ML estimates for possibly hypothetical materials (not simulated directly)

[ML-DFT (r2SCAN)] Ba4Bi3HoO12 [Im-3m]: Drude plasma frequency = 2.09 eV
[ML-r²SCAN+rVV10 with HSE06 band edges] WTe2 [P63/mmc], Nb on W's site (remark: further charges may be stable): (0/−1) defect level above the top of the valence band = 0.14 eV